| compound | space group | system | functional | heat of solution from its element [eV] |
|---|---|---|---|---|
| chromium (Cr) | #194 | Nb in dilute solid solution | ML-DFT-r2SCAN | 0.53 |